Estimates for ideal, clean interfaces

surrogate r2SCAN+rVV10 run on I4/mcm V5Si3(101) on Cmc21 Si2N2O(110) (remark: this method failed a lab check: work of separation) finished: work of separation per unit area = 2.74 J m-2
surrogate r2SCAN+rVV10 run on NaCl-type HgPo(100)/hexagonal Sm(0001) stack finished: work of separation per unit area = 2.29 J m-2
surrogate r2SCAN+rVV10 run on hexagonal NbN(10-11)/tetragonal LaCuOS(001) stack (remark: this method failed a lab check: work of separation) finished: work of separation per unit area = 2.73 J m-2
surrogate r2SCAN+rVV10 run on cubic FeRh(110)/body-centered cubic Na(110) stack finished: work of separation per unit area = 1.37 J m-2
surrogate r2SCAN+rVV10 run on tetragonal RbAlF4(001)/tetragonal AgTaF6(001) stack finished: work of separation per unit area = 0.61 J m-2
surrogate r2SCAN+rVV10 run on cubic Nb3Pt(100)/orthorhombic Ni2Si(100) stack finished: work of separation per unit area = 4.66 J m-2
surrogate r2SCAN+rVV10 run on rhombohedral Sb(0001)/tetragonal Cs2HgO2(101) stack (remark: this method failed a lab check: work of separation) finished: work of separation per unit area = 0.22 J m-2
surrogate r2SCAN+rVV10 run on FeB-type ZrGe(010)/trigonal SrMg2N2(10-11) stack (remark: this method failed a lab check: work of separation) finished: work of separation per unit area = 1.42 J m-2
surrogate r2SCAN+rVV10 run on cubic Ge(110)/rhombohedral KNdS2(0001) stack finished: work of separation per unit area = 0.34 J m-2
surrogate r2SCAN+rVV10 run on tetragonal Ta2Ni(110)/hexagonal Be(10-10) stack finished: work of separation per unit area = 4.46 J m-2
surrogate r2SCAN+rVV10 run on Pm-3m TmIn3(111) on P63/mmc Zr2N2S(0001) (remark: this method failed a lab check: work of separation) finished: work of separation per unit area = 1.45 J m-2
surrogate r2SCAN+rVV10 run on B2 PrCd(110)/tetragonal CaHCl(001) stack (remark: this method failed a lab check: work of separation) finished: work of separation per unit area = 0.39 J m-2
surrogate r2SCAN+rVV10 run on monoclinic Sr2Ru3O10(10-1)/cubic GaP(100) stack (remark: this method failed a lab check: work of separation) finished: work of separation per unit area = 2.29 J m-2
surrogate r2SCAN+rVV10 run on orthorhombic ScGe(111)/FeB-type ZrGe(110) stack finished: work of separation per unit area = 1.98 J m-2
surrogate r2SCAN+rVV10 run on Pm-3m SrTiO3(100) on Fm-3m CaTe(100) finished: work of separation per unit area = 0.72 J m-2
surrogate r2SCAN+rVV10 run on hexagonal BN(0001)/tetragonal ZnGeP2(110) stack finished: work of separation per unit area = 0.3 J m-2
surrogate r2SCAN+rVV10 run on cubic Fe4N(111)/orthorhombic Sr2Ge(100) stack (remark: this method failed a lab check: work of separation) finished: work of separation per unit area = 1.25 J m-2
surrogate r2SCAN+rVV10 run on orthorhombic Mo2C(010)/orthorhombic Zr3AlN(010) stack finished: work of separation per unit area = 4.31 J m-2
surrogate r2SCAN+rVV10 run on cubic LuMg(111)/hexagonal V2AlC(0001) stack finished: work of separation per unit area = 2.92 J m-2
surrogate r2SCAN+rVV10 run on cubic MgAu(110)/rhombohedral Bi2Se3(0001) stack (remark: this method failed a lab check: work of separation) finished: work of separation per unit area = 0.61 J m-2
surrogate r2SCAN+rVV10 run on Pm-3m MgAu(100) on I41/amd Mo2N(100) finished: work of separation per unit area = 2.27 J m-2
surrogate r2SCAN+rVV10 run on β-Co(111)/orthorhombic CdP2(100) stack (remark: this method failed a lab check: work of separation) finished: work of separation per unit area = 1.65 J m-2
surrogate r2SCAN+rVV10 run on body-centered cubic Li(100)/orthorhombic ScSi(001) stack finished: work of separation per unit area = 1.54 J m-2
surrogate r2SCAN+rVV10 run on cubic Ca(110)/NaCl-type PaAs(100) stack finished: work of separation per unit area = 1.18 J m-2
surrogate r2SCAN+rVV10 run on Chevrel-phase Mo3Te4(01-12)/cubic LaPb3(100) stack finished: work of separation per unit area = 1.01 J m-2
surrogate r2SCAN+rVV10 run on hexagonal Zr3Al3C5(0001)/rhombohedral RbYS2(0001) stack (remark: this method failed a lab check: work of separation) finished: work of separation per unit area = 0.38 J m-2
surrogate r2SCAN+rVV10 run on full-Heusler Co2MnGe(110)/orthorhombic NiGe(101) stack finished: work of separation per unit area = 3.25 J m-2
surrogate r2SCAN+rVV10 run on WC-type ZrTe(11-20)/cubic ScPt(110) stack finished: work of separation per unit area = 1.8 J m-2
surrogate r2SCAN+rVV10 run on B-ended aluminium diboride-type AlB2(0001)–Cu3Au(111) interface (remark: this method has passed no lab check, and failed one on pairs that react) finished: interface separation energy = 2.77 J m-2
surrogate r2SCAN+rVV10 run on tetragonal CuAl2(110)/fcc Cu(111) stack finished: work of separation per unit area = 2.89 J m-2
surrogate r2SCAN+rVV10 run on I4/mmm In(110) on Pnma Ni2Si(101) finished: work of separation per unit area = 2.31 J m-2
surrogate r2SCAN+rVV10 run on rhombohedral LiPb(11-20)/tetragonal BaO2(001) stack (remark: this method failed a lab check: work of separation) finished: work of separation per unit area = 0.56 J m-2